These calculated values have been blurred a little, so none is exact

approximate HSE06 predicts that the first-neighbour pair formed by the Li_Ga substitutional defect and N on the O sublattice in beta-Ga2O3 (C2/m) has a 0/-2 ionization level above the VBM of 2.82 eV. approximate HSE06 gives the nearest-neighbour pair of substitutional Ta on the Hf site and substitutional Sc on the Hf site in polar orthorhombic HfO2 a 0/-1 level, VBM-referenced of 5.08 eV.